Approximate values from a learned model for known or invented materials:

Formula & Symmetry & Method & Interband imaginary permittivity ε″ at 0.5 eV \\
\hline
ScIrNiIn & F-43m & ML-r²SCAN & 58 \\